Machine-learning estimates, not calculations

compound  space group  case  functional  remark  result
diamond  -  Pd_C substitution beside a Ge atom occupying a C site  surrogate HSE06  -  binding energy (positive if they attract) (between neutral defects) -0.22 eV
bixbyite Sc2O3  -  Ca_Sc-Cl_O pair  estimated HSE06  -  Fermi-level-dependent binding energy at the conduction band's bottom 0.1 eV
m-HfO2  -  N_i-N_i pair  ML-predicted HSE06  shallow levels aren't counted  depth of the +4/+2 level below the CBM 4.51 eV
α-Al2O3  -  nearest-neighbor pair of substitutional manganese on the aluminum sublattice and iron in place of one aluminum atom  ML-HSE06  shallow levels aren't counted  0/-1 charge-state transition energy above the VBM 3.41 eV
MgO  Fm-3m  1NN complex of the Cl-on-O substitution with a vacant Mg site  ML-HSE06  shallow levels aren't counted  0/-1 ionization level above the VBM 0.86 eV
bixbyite In2O3  -  nearest-neighbour configuration of Fe at an interstitial site and Y occupying one In site  ML-estimated HSE06  -  fixed-charge binding energy (q = +3) 0.09 eV
silicon  -  Ca substituting for Si paired with a Mn interstitial  surrogate HSE06  -  binding energy associated with Ca_Si(0) + Mn_i(+2) → Ca_Si–Mn_i(+2) 1.35 eV
4H-SiC  P63mc  1NN complex of a single Si atom replacing C with the In-on-C substitution  ML-HSE06  -  binding energy of the complex formed via In_C(+2) + Si_C(0) → In_C–Si_C(+2) 0.79 eV
zinc-blende GaAs  -  Cu on Ga's site next to interstitial F  estimated HSE06  shallow levels aren't counted  0/-1 thermodynamic level (from VBM) 0.3 eV
HfZrO4  Pc  Be_Hf-N_O pair, an ordered alloy  ML-predicted HSE06  -  defect-pair binding energy for Be_Hf(0) + N_O(+3) → Be_Hf–N_O(+3) 4.66 eV
monoclinic ZrO2  -  In on Zr's site next to La on Zr's site  surrogate HSE06  -  pair binding energy for a Fermi level at the host's own trapped hole's level 0.98 eV
zinc-blende GaSb  -  Hf on Ga's site next to Ta on Ga's site  ML-predicted HSE06  -  binding energy of the +1 complex 0.09 eV
wurtzite AlN  -  In_Al-Nb_Al complex  ML-HSE06  shallow levels aren't counted  E(-1/-2) − E_VBM 5.53 eV
In0.5Ga0.5As, with In and Ga in alternate (001) planes (the real alloy is mostly random)  -  Sc in place of one Ga atom beside a N_As substitution  ML-HSE06  -  Fermi-level-dependent binding energy at the conduction band's bottom 0.52 eV
h-BN  P63/mmc  C_B-Zn_B pair  estimated HSE06  shallow levels aren't counted  transition level above valence band (0/-1) 4.86 eV
wurtzite GaN  -  Ga substituting for N as a nearest neighbour of the Ge-on-Ga substitution  ML-predicted HSE06  -  binding energy for Ga_N(0) + Ge_Ga(+1) → Ga_N–Ge_Ga(+1) 0.67 eV
CaF2  Fm-3m  La on Ca's site next to interstitial Ni  estimated HSE06  shallow levels aren't counted  transition level above valence band (+2/+1) 4.67 eV
quartz (SiO2)  P3221  nearest-neighbour configuration of substitutional Ga on the Si site and a single N interstitial  surrogate HSE06  -  binding energy associated with Ga_Si(-1) + N_i(-1) → Ga_Si–N_i(-2) -1.19 eV
β-Si3N4  -  silver at a silicon site paired with an O_i interstitial  ML-HSE06  shallow levels aren't counted  transition level above valence band (-1/-2) 2.28 eV
germanium  -  Si_Ge substitutional defect paired with Sn substituting for Ge at nearest-neighbour distance  ML-estimated HSE06  -  binding energy for E_F pinned at mid-gap 0.01 eV
anatase TiO2  -  complex of an Y_Ti substitution and Zn at a Ti site  estimated HSE06  -  binding energy (positive if they attract) (Y_Ti(-1) + Zn_Ti(0) → Y_Ti–Zn_Ti(-1)) 0.48 eV
LaAlO3  -  Cd atom at an interstitial site carrying total charge +2, rhombohedral  estimated HSE06  -  migration barrier 1.09 eV
hafnon (HfSiO4)  -  Ti occupying one Hf site adjacent to substitutional Ta on the Hf site  ML-predicted HSE06  -  defect-pair binding energy for Ta_Hf(0) + Ti_Hf(-1) → Ta_Hf–Ti_Hf(-1) 0.18 eV
WS2  P63/mmc  As migration by the interstitial mechanism, bulk 2H, charge +3  ML-r2SCAN  -  kinetic barrier to long-range diffusion 1.36 eV
Cu2O  -  interstitial Ni atoms [+2], cuprite  ML-predicted r2SCAN  -  energy barrier for diffusion (excluding formation) 0.73 eV
cubic ZnS  -  Y-on-Zn substitution and a vacancy on the Zn sublattice side by side  ML-predicted HSE06  shallow levels aren't counted  transition level above valence band (+1/-1) 0.63 eV
rutile SnO2  -  empty O lattice site as a nearest neighbour of an extra C atom between lattice sites  ML-estimated HSE06  -  fixed-charge binding energy for v_O(+2) + C_i(+4) → v_O–C_i(+6) -2.47 eV
2H-WSe2  P63/mmc  B_W substitution paired with nitrogen on the selenium site  estimated HSE06  shallow levels aren't counted  -1/-2 level below the conduction band minimum 0.76 eV
beta-Ga2O3  C2/m  vacancy left by a missing Ga atom and the C_O substitutional defect side by side  ML-predicted HSE06  shallow levels aren't counted  ε(+5/+4) − E_V 1.5 eV
alpha-quartz GeO2  P3121  complex of Te in place of one O atom and interstitial Ni  ML-estimated HSE06  shallow levels aren't counted  ε(+5/+4) above the valence band maximum 0.02 eV
cubic Y2O3  Ia-3  1NN complex of one I atom in place of a host O atom with the V_Y defect  estimated HSE06  shallow levels aren't counted  ε(0/-2) above the valence band maximum 2.29 eV
fluorite CeO2  -  1NN complex of C substituting for O with the N_i defect  ML-estimated HSE06  -  association energy for C_O(-2) + N_i(-1) → C_O–N_i(-3) 0.26 eV